# Machine-learning estimates for known or invented materials (not calculations)

## CaYGa7Ni13Au2 [Pm]
ML-r2SCAN results
elastic constant (C44): 55 GPa

## Bi<sub>2</sub>HgSr [Pnma]
ML-r²SCAN+rVV10 results
interband ε2 (1 eV): 25

## LiO(0001) on top of Lu<sub>2</sub>WO<sub>6</sub>(100)
ML-r²SCAN+rVV10 with HSE06 band edges results
conduction offset (film less substrate): 1.3 eV

## CsCoO2 [R-3m]
ML-r2SCAN results
ionic permittivity: 6

## Pb(001) on YF3(010) (β-YF3 structure)
ML-r²SCAN+rVV10 results
remark: this method failed a lab check
work of adhesion (at most twice the metal's surface energy): 0.25 J/m²

## Y4Ru2Zn [R-3m]
ML-r2SCAN results
log moment slope with log volume: 2.7

## Br<sub>8</sub>Fe<sub>14</sub>H<sub>22</sub>O<sub>12</sub> [P-1]
ML-r²SCAN+rVV10 shifted to the HSE06 gap results
direct absorption at 589 nm: 0 per μm

## C2/m Nb2Se(100) on P63/mmc CuS(0001)
ML-r²SCAN+rVV10 results
shortest distance across: 2.4 Å

## AsCaCr<sub>2</sub>Si [I4mm]
ML-r2SCAN results
elastic constant (C13): 43 GPa

## As<sub>4</sub>Be<sub>2</sub>CeLi<sub>3</sub>Na [P-3m1]
ML-r2SCAN results
mean sound speed: 3.3 km/s

## Ag<sub>12</sub>Hf<sub>3</sub>Ti<sub>2</sub>Zn<sub>6</sub>Zr [R-3m]
ML-r2SCAN results
reflectance (633 nm): 55 %

## LaO<sub>14</sub>Rh<sub>3</sub>TeZr<sub>3</sub> [Pca2<sub>1</sub>], 300 K
ML-r²SCAN+rVV10 results
lattice thermal diffusivity: 1.0 mm²/s

## SrTiInCu3S7 [Pmn21], at 300 K
ML-r2SCAN results
lattice thermal conductivity in 100 nm grains: 0.8 W/(m K)

## NbAlAu2 [P4/mmm]
ML-r2SCAN results
interband ε2 (0.5 eV): 48

## Zn2Al2Sn2O9 [Pbcn]
ML-r2SCAN results
highest polar longitudinal frequency: 834 cm-1

## Ba<sub>8</sub>Na<sub>3</sub>Os<sub>2</sub> [R-3m]
ML-r2SCAN results
highest plasma frequency: 1.9 eV